Rough figures, taken from calculations and perturbed at random

crystal; symmetry; system; theory; remark; transition level above valence band (+3/0) [eV]
beta-Ga2O3; C2/m; complex of the Ca-on-Ga substitution and the Ga monovacancy at nearest-neighbour separation; approximate HSE06; "Ca_Ga–v_Ga(+3) can rearrange into a lower defect; the host may rearrange around Ca_Ga–v_Ga(+3); Ca_Ga–v_Ga(0) can rearrange into a lower defect; Ca_Ga–v_Ga can rearrange into a lower defect"; 0.59